Estimated by a model fitted to DFT

crystal, theory, remark, W_sep [J m-2]
P4/mmm FePd(101)/R-3m Sr3P2O8(0001) interface, ML-predicted r²SCAN+rVV10, this method failed a lab check: work of separation, 0.71
I4/mcm RbN3(101)/P4_2/mnm SnO2(100) interface, ML-predicted r²SCAN+rVV10, -, 0.68
Fe(110)/Ga2O3(100) (β-gallia structure) interface, ML-predicted r²SCAN+rVV10, this method failed a lab check: a work of adhesion's change between two substrates, 1.39
F-43m BeSe(111)A on P63/mmc SrCuAs(0001), ML-predicted r²SCAN+rVV10, -, 0.85
P6_3/mmc Ti2AlC(0001)/F-43m InSb(111)A interface, ML-predicted r²SCAN+rVV10, this method failed a lab check: work of separation, 2.95
Fm-3m ZrC(100) on R-3m NaInS2(10-11), ML-predicted r²SCAN+rVV10, this method failed a lab check: work of separation, 0.53
Pm-3m LaMg(111)/F-43m GaP(110) interface, ML-predicted r²SCAN+rVV10, this method failed a lab check: work of separation, 1.92
Sc(0001) on W2B(101) (CuAl2 structure), ML-predicted r²SCAN+rVV10, "this method has passed no lab check, and failed one on pairs that react", 4.54
P6422 TaSi2(0001) on P-1 In4Sn3O12(001), ML-predicted r²SCAN+rVV10, this method failed a lab check: work of separation, 2.22
P4/nmm SrHBr(001) on Fm-3m ScN(100), ML-predicted r²SCAN+rVV10, -, 0.29
Fm-3m DyH2(111) on R-3c Ni3C(11-23), ML-predicted r²SCAN+rVV10, -, 2.95
Immm Ti3B4(001)/R-3m Ti8C5(01-15) interface, ML-predicted r²SCAN+rVV10, -, 3.91
Fd-3m HfMo2(100)/P4/mmm TaRu(110) interface, ML-predicted r²SCAN+rVV10, -, 5.13
Pnma Ru2Si(001)/Fm-3m BaO(100) interface, ML-predicted r²SCAN+rVV10, this method failed a lab check: work of separation, 1.49
Pnma Cr3C2(100)/Im-3m W(100) interface, ML-predicted r²SCAN+rVV10, -, 5.41
F-43m BAs(110)/Pnma SrCaGe(100) interface, ML-predicted r²SCAN+rVV10, -, 0.91
Fm-3m Co(111)/Fm-3m ZrO2(111) interface, ML-predicted r²SCAN+rVV10, this method failed a lab check: work of separation, 1.19
Fm-3m Al(110)/Pm-3m HfIr3(111) interface, ML-predicted r²SCAN+rVV10, -, 4.4
Fm-3m VH2(110) on Fm-3m Rb2SnCl6(110), ML-predicted r²SCAN+rVV10, this method failed a lab check: work of separation, 1.09
P-3m1 HfTe2(0001)/C2/m Ti8Se3(001) interface, ML-predicted r²SCAN+rVV10, -, 1.18
P-6m2 TaN(10-11)/Fm-3m LiBr(100) interface, ML-predicted r²SCAN+rVV10, this method failed a lab check: work of separation, 0.99
P3121 Te(10-10) on Fm-3m PbS(100), ML-predicted r²SCAN+rVV10, -, 0.33
Pnma IrGe(011) on Im-3m W(110), ML-predicted r²SCAN+rVV10, -, 4.16
P6_3/mmc V2AlC(10-10)/Im-3m W(110) interface, ML-predicted r²SCAN+rVV10, -, 3.06
Im-3m Ra(100)/Fm-3m NaCl(100) interface, ML-predicted r²SCAN+rVV10, this method failed a lab check: work of separation, 0.19
Pm-3m NbRh3(100)/Pm-3m CsPbBr3(100) interface, ML-predicted r²SCAN+rVV10, this method failed a lab check: work of separation, 1.44
Fm-3m BaTe(100)/R-3m NaRhO2(10-14) interface, ML-predicted r²SCAN+rVV10, -, 0.72
P6_222 NbSi2(10-10)/Fm-3m CaF2(110) interface, ML-predicted r²SCAN+rVV10, this method failed a lab check: work of separation, 0.97
P6_3/mmc Ti2GaN(10-11)/Cmcm TiSi2(021) interface, ML-predicted r²SCAN+rVV10, -, 2.58
Cmcm Zr3AlN(001)/Cmc2_1 Ag2GeS3(010) interface, ML-predicted r²SCAN+rVV10, this method failed a lab check: work of separation, 2.82
R-3m NaScO2(0001) on Fm-3m Be2C(111), ML-predicted r²SCAN+rVV10, -, 0.36
I4/mmm Tb2O2Te(101)/P-3m1 MgBr2(0001) interface, ML-predicted r²SCAN+rVV10, -, 0.39